Values estimated by a neural network for materials that may not exist (not first-principles results)

ML-r²SCAN+rVV10 predicts that amorphous Si48Zn43Co9 oxide (remark: a learned potential made the glass) has a mass per unit volume of 3.63 g cm⁻³.
ML-r2SCAN meta-GGA predicts that amorphous Fe-B-Hf (40 at.% B and 11 at.% Hf, balance Fe) (remark: a learned potential made the glass) has a mass per unit volume of 8.42 g cm⁻³.
ML-r²SCAN+rVV10 predicts that amorphous Hf68Co24Zr8 oxide (remark: a learned potential made the glass) has a mass per unit volume of 8.55 g cm⁻³.
ML-r²SCAN+rVV10 gives amorphous gallium zinc tin indium oxide (Zn/(Ga+Zn+Sn+In) = 0.25, Sn/(Ga+Zn+Sn+In) = 0.2, In/(Ga+Zn+Sn+In) = 0.1) (remark: a learned potential made the glass) a mass per unit volume of 5.85 g cm⁻³.
ML-r2SCAN meta-GGA gives amorphous Ti-Ta-Ni (25 at.% Ta and 21 at.% Ni, balance Ti) (remark: a learned potential made the glass) a mass per unit volume of 8.65 g cm⁻³.
ML-r²SCAN+rVV10 predicts that amorphous lanthanum silicon aluminum oxide (Si/(La+Si+Al) = 0.2, Al/(La+Si+Al) = 0.06) (remark: a learned potential made the glass) has a mass per unit volume of 5.58 g cm⁻³.
ML-r²SCAN+rVV10 predicts that amorphous Te60La22Cu10Ge8 oxide (remark: a learned potential made the glass) has a mass per unit volume of 5.53 g cm⁻³.
ML-r²SCAN+rVV10 gives amorphous niobium tantalum oxide (Nb0.71Ta0.29O2.5) (remark: a learned potential made the glass) a mass per unit volume of 5.02 g cm⁻³.
ML-r2SCAN meta-GGA predicts that amorphous Ni-Al (33 at.% Al, balance Ni) (remark: a learned potential made the glass) has a mass per unit volume of 6.96 g cm⁻³.
ML-r²SCAN+rVV10 predicts that amorphous SiCaBON (33.9 at.% Si, 3.2 at.% Ca, 2.4 at.% B, 32.7 at.% O and 27.9 at.% N) (remark: a learned potential made the glass) has a mass per unit volume of 2.65 g cm⁻³.
ML-r²SCAN+rVV10 gives amorphous Cu86Ta9Nb5 oxide (remark: a learned potential made the glass) a mass per unit volume of 6.10 g cm⁻³.
ML-r²SCAN+rVV10 predicts that amorphous tantalum lead oxide (Pb/(Ta+Pb) = 0.36) (remark: a learned potential made the glass) has a mass per unit volume of 7.96 g cm⁻³.
ML-r²SCAN+rVV10 gives amorphous Se-Sb-Ge (22 at.% Sb and 17 at.% Ge, balance Se) (remark: a learned potential made the glass) a mass per unit volume of 4.75 g cm⁻³.
ML-r²SCAN+rVV10 predicts that amorphous Zr50Ti44Ba6 oxide (remark: a learned potential made the glass) has a mass per unit volume of 4.83 g cm⁻³.
ML-r²SCAN+rVV10 gives amorphous SiBON (28.2 at.% Si, 8.9 at.% B, 49 at.% O and 13.8 at.% N) (remark: a learned potential made the glass) a mass per unit volume of 2.28 g cm⁻³.
ML-r²SCAN+rVV10 gives amorphous tin aluminum germanium oxide (Al/(Sn+Al+Ge) = 0.31, Ge/(Sn+Al+Ge) = 0.09) (remark: a learned potential made the glass) a mass per unit volume of 5.62 g cm⁻³.